Task: estimate the ML model of a dielectric-dependent hybrid with spin–orbit coupling result for a β-Ga₂O₃/β-AlIn₀.₂₅Ga₀.₇₅O₃ heterostructure grown on β-In₀.₂₅Ga₁.₇₅O₃(010) (remark: this method failed a lab check).
Answer: electron barrier from the first layer into the second 0.62 eV

Q: What does an ML model of a dielectric-dependent hybrid with spin–orbit coupling give for β-Al0.5In0.25Ga1.25O3/β-Al0.5In0.5GaO3 on β-Al0.25Ga1.75O3(010) (remark: this method failed a lab check)?
A: The electron barrier from the first layer into the second is -0.36 eV.

Q: What does an ML model of a dielectric-dependent hybrid with spin–orbit coupling give for a KNbO₃/LaGa₀.₂₅Sc₀.₇₅O₃ heterostructure grown on LSAT(001) (remark: this method failed a lab check)?
A: The electron barrier from the first layer into the second is 3.58 eV.

Q: What does an ML model of a dielectric-dependent hybrid with spin–orbit coupling give for a KTaO₃/Ba₀.₅Ca₀.₅Sn₀.₇₅Ge₀.₂₅O₃ heterostructure grown on NaTa₀.₇₅Nb₀.₂₅O₃(001) (remark: this method failed a lab check)?
A: The electron barrier from the first layer into the second is 0.03 eV.

Q: What does an ML model of a dielectric-dependent hybrid with spin–orbit coupling give for a PbHf₀.₅Ge₀.₅O₃/SrGeO₃ heterostructure grown on LaGaO₃(001) (remark: this method failed a lab check)?
A: The electron barrier from the first layer into the second is -1.74 eV.

Q: What does an ML model of a dielectric-dependent hybrid with spin–orbit coupling give for a LaScO₃/PbZrO₃ heterostructure grown on YScO₃(001) (remark: this method failed a lab check)?
A: The electron barrier from the first layer into the second is -2.20 eV.

Q: What does an ML model of a dielectric-dependent hybrid with spin–orbit coupling give for a β-(In₀.₂₅Ga₀.₇₅)₂O₃/β-(Al₀.₇₅In₀.₂₅)₂O₃ heterostructure grown on β-Ga₂O₃(010) (remark: this method failed a lab check)?
A: The electron barrier from the first layer into the second is 1.33 eV.

Task: estimate the ML model of a dielectric-dependent hybrid with spin–orbit coupling result for an AgTa₀.₅Nb₀.₅O₃/NaSbO₃ heterostructure grown on NaNbO₃(001) (remark: this method failed a lab check).
Answer: electron barrier from the first layer into the second -0.69 eV

Task: estimate the ML model of a dielectric-dependent hybrid with spin–orbit coupling result for an AgTaO₃/YLuO₃ heterostructure grown on SrZrO₃(001) (remark: this method failed a lab check).
Answer: electron barrier from the first layer into the second 2.93 eV

Task: estimate the ML model of a dielectric-dependent hybrid with spin–orbit coupling result for a PbHf₀.₅Ge₀.₅O₃/BiScO₃ heterostructure grown on BiAl₀.₂₅Sc₀.₇₅O₃(001) (remark: this method failed a lab check).
Answer: electron barrier from the first layer into the second 0.38 eV

Task: estimate the ML model of a dielectric-dependent hybrid with spin–orbit coupling result for a CaZrO₃/PbZr₀.₅Ti₀.₅O₃ heterostructure grown on NdScO₃(001) (remark: this method failed a lab check).
Answer: electron barrier from the first layer into the second -1.63 eV

Q: What does an ML model of a dielectric-dependent hybrid with spin–orbit coupling give for a CaSnO₃/Ba₀.₅Sr₀.₅TiO₃ heterostructure grown on La₀.₅Bi₀.₅Ga₀.₇₅In₀.₂₅O₃(001) (remark: this method failed a lab check)?
A: The electron barrier from the first layer into the second is -0.72 eV.

Q: What does an ML model of a dielectric-dependent hybrid with spin–orbit coupling give for La0.5Y0.5Al0.5Sc0.5O3/KTaO3 on BaTi0.75Ge0.25O3(001) (remark: this method failed a lab check)?
A: The electron barrier from the first layer into the second is -2.74 eV.

Task: estimate the ML model of a dielectric-dependent hybrid with spin–orbit coupling result for β-Ga2O3/β-Al1.5Ga0.5O3 on β-Al1.5Ga0.5O3(010) (remark: this method failed a lab check).
Answer: electron barrier from the first layer into the second 1.61 eV

Q: What does an ML model of a dielectric-dependent hybrid with spin–orbit coupling give for a β-Al₀.₇₅In₀.₅Ga₀.₇₅O₃/β-AlGaO₃ heterostructure grown on β-Al₁.₂₅In₀.₅Ga₀.₂₅O₃(010) (remark: this method failed a lab check)?
A: The electron barrier from the first layer into the second is 1.09 eV.

Task: estimate the ML model of a dielectric-dependent hybrid with spin–orbit coupling result for K0.5Na0.5TaO3/KNb0.5Sb0.5O3 on Ba0.5Pb0.5TiO3(001) (remark: this method failed a lab check).
Answer: electron barrier from the first layer into the second 0.48 eV

Q: What does an ML model of a dielectric-dependent hybrid with spin–orbit coupling give for a β-Al₁.₂₅In₀.₅Ga₀.₂₅O₃/β-(Al₀.₂₅Ga₀.₇₅)₂O₃ heterostructure grown on β-AlIn₀.₂₅Ga₀.₇₅O₃(001) (remark: this method failed a lab check)?
A: The electron barrier from the first layer into the second is -0.03 eV.

Task: estimate the ML model of a dielectric-dependent hybrid with spin–orbit coupling result for a Ba₀.₅Ca₀.₅SnO₃/SrZr₀.₅Hf₀.₅O₃ heterostructure grown on SrHfO₃(001) (remark: this method failed a lab check).
Answer: electron barrier from the first layer into the second 2.55 eV

Task: estimate the ML model of a dielectric-dependent hybrid with spin–orbit coupling result for Sr0.5Ca0.5TiO3/LaAl0.5Y0.5O3 on KTaO3(001) (remark: this method failed a lab check).
Answer: electron barrier from the first layer into the second 2.95 eV

Q: What does an ML model of a dielectric-dependent hybrid with spin–orbit coupling give for a β-(In₀.₁₂₅Ga₀.₈₇₅)₂O₃/β-Al₀.₇₅In₀.₅Ga₀.₇₅O₃ heterostructure grown on β-Al₀.₅Ga₁.₅O₃(2̄01) (remark: this method failed a lab check)?
A: The electron barrier from the first layer into the second is 0.22 eV.

Q: What does an ML model of a dielectric-dependent hybrid with spin–orbit coupling give for a LaGa₀.₂₅Sc₀.₇₅O₃/PbZr₀.₅Sn₀.₅O₃ heterostructure grown on PbHfO₃(001) (remark: this method failed a lab check)?
A: The electron barrier from the first layer into the second is -2.10 eV.

Q: What does an ML model of a dielectric-dependent hybrid with spin–orbit coupling give for an AgTaO₃/Ba₀.₅Sr₀.₅TiO₃ heterostructure grown on Ba₀.₅Sr₀.₅TiO₃(001) (remark: this method failed a lab check)?
A: The electron barrier from the first layer into the second is -0.24 eV.

Task: estimate the ML model of a dielectric-dependent hybrid with spin–orbit coupling result for a β-Al₁.₂₅In₀.₅Ga₀.₂₅O₃/β-(Al₀.₃₇₅Ga₀.₆₂₅)₂O₃ heterostructure grown on β-Ga₂O₃(001) (remark: this method failed a lab check).
Answer: electron barrier from the first layer into the second 0.18 eV

Q: What does an ML model of a dielectric-dependent hybrid with spin–orbit coupling give for a CaHfO₃/BaSnO₃ heterostructure grown on BiIn₀.₂₅Lu₀.₇₅S₃(001) (remark: this method failed a lab check)?
A: The electron barrier from the first layer into the second is -3.42 eV.

Task: estimate the ML model of a dielectric-dependent hybrid with spin–orbit coupling result for a KTaO₃/AgNbO₃ heterostructure grown on SrTi₀.₇₅Ge₀.₂₅O₃(001) (remark: this method failed a lab check).
Answer: electron barrier from the first layer into the second -0.59 eV

Q: What does an ML model of a dielectric-dependent hybrid with spin–orbit coupling give for β-Ga2O3/β-Al1.5Ga0.5O3 on β-Al1.25Ga0.75O3(001) (remark: this method failed a lab check)?
A: The electron barrier from the first layer into the second is 1.43 eV.

Task: estimate the ML model of a dielectric-dependent hybrid with spin–orbit coupling result for β-Ga2O3/β-Al0.25In0.5Ga1.25O3 on β-Al0.75Ga1.25O3(010) (remark: this method failed a lab check).
Answer: electron barrier from the first layer into the second -0.38 eV

Q: What does an ML model of a dielectric-dependent hybrid with spin–orbit coupling give for a β-AlIn₀.₂₅Ga₀.₇₅O₃/β-Al₁.₂₅In₀.₂₅Ga₀.₅O₃ heterostructure grown on β-Ga₂O₃(010) (remark: this method failed a lab check)?
A: The electron barrier from the first layer into the second is 0.13 eV.

Q: What does an ML model of a dielectric-dependent hybrid with spin–orbit coupling give for NaSbO3/YScO3 on LSAT(001) (remark: this method failed a lab check)?
A: The electron barrier from the first layer into the second is 3.95 eV.

Task: estimate the ML model of a dielectric-dependent hybrid with spin–orbit coupling result for a Ba₀.₅Pb₀.₅Sn₀.₅Ti₀.₅O₃/KTa₀.₅Nb₀.₅O₃ heterostructure grown on Ba₀.₅Pb₀.₅Sn₀.₅Ti₀.₅O₃(001) (remark: this method failed a lab check).
Answer: electron barrier from the first layer into the second -1.13 eV

Task: estimate the ML model of a dielectric-dependent hybrid with spin–orbit coupling result for a KNbO₃/LaInO₃ heterostructure grown on Ba₀.₅Pb₀.₅SnO₃(001) (remark: this method failed a lab check).
Answer: electron barrier from the first layer into the second 1.93 eV

Task: estimate the ML model of a dielectric-dependent hybrid with spin–orbit coupling result for a Sr₀.₅Pb₀.₅SnO₃/LaScO₃ heterostructure grown on NdScO₃(001) (remark: this method failed a lab check).
Answer: electron barrier from the first layer into the second 2.37 eV